Estimates for ideal, clean interfaces

According to ML-predicted r²SCAN+rVV10, BiVO4(010) (C2/c) on Ba2HfS4(001) (I4/mmm) has a work of separation of 0.92 J/m².